Surrogate-model predictions

Crystal & Symmetry & Case & Theory & Remark & Result \\
\hline
Ge & Fd-3m & Ti(i) [0], diamond-cubic & ML-r2SCAN & - & activation energy for migration 1.19 eV \\
wurtzite GaN & - & N_i defect directly beside the Ta_Ga substitutional defect & surrogate HSE06 & shallow levels aren't counted & distance of the 0/-1 level below the conduction band 0.05 eV \\
wurtzite ZnO & - & one C atom in an interstitial position and one Ge atom in place of a host Zn atom on neighbouring sites & surrogate HSE06 & - & binding energy (Fermi level at the valence band's top) -1.91 eV \\
zinc-blende ZnTe & - & Sn interstitial [0] & ML-predicted r2SCAN & - & rate-limiting migration barrier 0.74 eV \\
α-quartz SiO2 & - & nearest-neighbor pair of a Cu_i interstitial and Y on the Si site & ML-HSE06 & shallow levels aren't counted & transition level for +2/+1 relative to the VBM 0.36 eV \\
HfO2 & Pca21 & S-on-O substitution and one Se atom in place of a host O atom on neighbouring sites & ML-HSE06 & - & fixed-charge binding energy (q = +2) 1.19 eV \\
zinc-blende GaAs & F-43m & Ta on Ga's site next to interstitial Be & ML-predicted HSE06 & shallow levels aren't counted & thermodynamic +3/+2 level above the valence band 0.01 eV \\
beta-Ga2O3 & C2/m & H at an interstitial site paired with the Mo_Ga substitutional defect at nearest-neighbour distance & ML-estimated HSE06 & - & energy released by the reaction Mo_Ga(0) + H_i(+1) → Mo_Ga–H_i(+1) 0.1 eV \\
HfSiO4 & I41/amd & Cl substituting for O next to substitutional Sc on the Hf sublattice & estimated HSE06 & - & binding energy (positive if they attract) (Cl_O(+1) + Sc_Hf(-1) → Cl_O–Sc_Hf(0)) 0.79 eV \\
monoclinic ZrO2 & P21/c & gallium replacing a zirconium atom paired with a chromium atom at an interstitial site & ML-estimated HSE06 & - & binding energy of the pair in charge state -1 0.66 eV \\
α-Al2O3 & - & F substituting for O and interstitial Cu on neighbouring sites & estimated HSE06 & - & binding energy with the Fermi level at the valence band's top -1.16 eV \\
2H-WS2 & - & substitutional Na on the W sublattice beside Ge substituting for W & estimated HSE06 & - & energy lowering upon pairing, Ge_W(-1) + Na_W(-1) → Ge_W–Na_W(-2) 0.47 eV \\
4H-SiC & - & first-neighbour pair formed by As occupying one C site and substitutional Cl on the C site & ML-estimated HSE06 & - & binding energy, neutral complex from neutral partners 0.59 eV \\
sinoite (Si2N2O) & - & Na on Si's site next to Te on O's site & estimated HSE06 & shallow levels aren't counted & +1/-1 thermodynamic level (from VBM) 2.05 eV \\
bixbyite In2O3 & - & N occupying one O site paired with one Co atom in an interstitial position at nearest-neighbour distance & ML-estimated HSE06 & - & fixed-charge binding energy (q = +6) -2.37 eV \\
ZrSiO4 & I41/amd & complex of niobium substituting for silicon and rhenium at a silicon site & estimated HSE06 & shallow levels aren't counted & thermodynamic +2/+1 level above the valence band 3.9 eV \\
zinc-blende GaSb & - & single N atom replacing Sb with the Se_Sb substitutional defect as its nearest neighbour & estimated HSE06 & shallow levels aren't counted & +1/-1 thermodynamic level (from VBM) 0.7 eV \\
wurtzite AlN & P63mc & Mg on the Al sublattice directly beside interstitial C & ML-estimated HSE06 & - & neutral binding energy 2.77 eV \\
cubic Y2O3 & - & Hf on Y's site next to interstitial Cu & ML-HSE06 & shallow levels aren't counted & transition level above valence band (+2/0) 4.48 eV \\
zinc-blende InP & - & B occupying one In site immediately neighbouring substitutional La on the In site & ML-predicted HSE06 & - & binding energy of the neutral pair 0.25 eV \\
rock-salt MgO & - & interstitial Re atoms carrying total charge 0 & ML-r2SCAN & - & rate-limiting migration barrier 1.01 eV \\
diamond cubic Si & - & Li on Si's site next to a vacancy of Si & ML-HSE06 & shallow levels aren't counted & thermodynamic charge transition level (-1/-2) from the valence band 1.07 eV \\
quartz-type GeO2 & - & 1NN complex of an interstitial H atom with Mo substituting for Ge & ML-HSE06 & - & pair binding energy (Mo_Ge(0) + H_i(+1) → Mo_Ge–H_i(+1)) 0.43 eV \\
cubic BN & - & carbon replacing a boron atom paired with a Hf_B substitution & estimated HSE06 & - & energy gain upon C_B(-1) + Hf_B(+1) → C_B–Hf_B(0) 2.29 eV \\